Example 2.3. CsZr0.6W1.4O6 has an ML-estimated band gap energy of 3.29 electron volts.